formula, symmetry, theory, remark, result
CrPt9Ga2, P4/mmm, ML-r2SCAN, -, plasma frequency 3.66 eV
film of TaRh3 on Si (111), -, ML-r2SCAN, -, specific interfacial energy -0.83 J/m²
GaAs0.0625N0.9375/Al0.5625Ga0.4375As0.6875P0.125Sb0.1875 heterojunction on a (001) In0.125Ga0.875P substrate, -, ML-HSE06 + spin-orbit coupling, this method failed a lab check, CBO (Al0.5625Ga0.4375As0.6875P0.125Sb0.1875 − GaAs0.0625N0.9375) -0.04 eV
ZrAgZn2(110) slab, "Fm-3m, cubic", ML-r2SCAN, -, γ_surf 1.46 J/m²